Machine-learning estimates, not calculations

When a V_O-P_O pair in monoclinic HfO2 is calculated with ML-estimated HSE06, the pairing energy (> 0 is attractive) for neutral defects is 2.7 eV. When Cl on C's site next to Sr on Si's site in 4H-SiC [P63mc] is calculated with ML-predicted HSE06, the pairing energy (> 0 is attractive) for Cl_C^{•••} + Sr_Si^{×} -> (Cl_C-Sr_Si)^{•••} is 1.65 eV.